These calculated values have been blurred a little, so none is exact.

The approximate HSE06 functional places the migration energy barrier E_m parallel to the (0 0 1) plane for K migration by the interstitial mechanism in WSe2 (P63/mmc, bulk 2H, charge +1) (remark: r2SCAN's barrier changed by -0.31 eV from the smaller supercell to the larger, so it may not be converged in the cell's size) at about 2.0 eV.
For the E_mig along [0 0 1] for N migration by the interstitial mechanism in HfO2 (Pca21, polar orthorhombic, charge -3) (remark: r2SCAN's barrier changed by -0.35 eV from the smaller supercell to the larger, so it may not be converged in the cell's size), the approximate r²SCAN value is about 1.2 eV.
The entry for migration of the bromine interstitial in rutile tin dioxide (q = -1) (remark: In r2SCAN a form with the displaced host atom further from the guest, or the host further rearranged, lies up to 0.5 eV below the lowest compact form) records the approximate HSE06 E_mig along [0 0 1] as 0.04 eV.
For reference, the approximate HSE06 3D migration energy barrier E_m for Cu migration by the interstitial mechanism in SrTiO3 (I4/mcm, tetragonal, charge +2, unpaired electrons: 1) is about 2.24 eV.
The approximate HSE06 prediction for the E_mig along [0 1 0] of migration of the manganese interstitial in β-gallium(III) oxide (q = +3, unpaired electrons: 4) is 0.55 eV.
For migration of the hydrogen interstitial in rock salt tantalum carbide, the 3D migration energy barrier E_m at the approximate r²SCAN level of theory is 0.40 eV.
Modelling migration of the boron interstitial in zircon-type ZrSiO4 (q = -1) with approximate r²SCAN, one finds that the 3D migration energy barrier E_m is 1.46 eV.
Approximate r²SCAN predicts the E_mig along [0 1 0] for migration of the potassium interstitial in monoclinic zirconium dioxide (q = +1) to be 2.49 eV.
Q: What is the approximate HSE06 E_mig along [0 0 1] for Zn migration by the interstitial mechanism in TiO2 (P42/mnm, rutile, charge +2)? A: about 0.25 eV.
The table lists the approximate r²SCAN migration energy barrier E_m parallel to the (0 0 1) plane for migration of the argon interstitial in wurtzite gallium nitride (q = 0) as about 1.2 eV.
For the boron–vacancy pair moving on the yttrium sublattice in bixbyite yttria (q = -3), the 3D migration energy barrier E_m expected from approximate r²SCAN is 2.4 eV.
Applied to migration of the phosphorus interstitial in bulk 2H-tungsten disulfide (q = -1), approximate r²SCAN gives the migration energy barrier E_m parallel to the (0 0 1) plane as 2.08 eV.
